1. Ag4SeS (I41md): ML-r2SCAN+rVV10 predicted least direct gap slope with log volume 2.2 eV
2. K5Na3Cl8 (R-3m): ML-r2SCAN+rVV10 predicted least direct gap slope with log volume -3.6 eV
3. Sr5SeS4 (I4/mmm): ML-r²SCAN predicted least direct gap slope with log volume 2.1 eV
4. B3WO7 (Cmcm): ML-r2SCAN+U predicted least direct gap slope with log volume -0.1 eV
5. SrV(PO4)2 (P-1): ML-r2SCAN+U predicted least direct gap slope with log volume 0.3 eV
6. Ta8O21 (P-1): ML-r2SCAN+U predicted least direct gap slope with log volume -2.0 eV
7. CuAlF6 (R-3): ML-r²SCAN predicted least direct gap slope with log volume -1.5 eV
8. K2Ca2GeOsO8 (P21/c): ML-r²SCAN predicted least direct gap slope with log volume 0.1 eV
9. murdochite-type Mg6MnO8: ML-r2SCAN+U predicted least direct gap slope with log volume -2.1 eV
10. C9H18N4O6 (P1): ML-r2SCAN+rVV10 predicted least direct gap slope with log volume 0.3 eV
11. K2NiHg(NO2)6 (Fmmm): ML-r²SCAN predicted least direct gap slope with log volume 3.1 eV
12. Rb2SmGaS4 (Pmn21): ML-r²SCAN (remark: 4f levels left out) predicted least direct gap slope with log volume 0.9 eV
13. MgZn3S4 (R-3m): ML-r²SCAN predicted least direct gap slope with log volume -3.5 eV
14. BaClF (P4/nmm): ML-r²SCAN predicted least direct gap slope with log volume 1.9 eV
15. Rb4Ni3F10 (Cmce): ML-r2SCAN+U predicted least direct gap slope with log volume -0.3 eV
16. Sc2AgBi2Te3Cl7 (P21/m): ML-r2SCAN+rVV10 predicted least direct gap slope with log volume 0.9 eV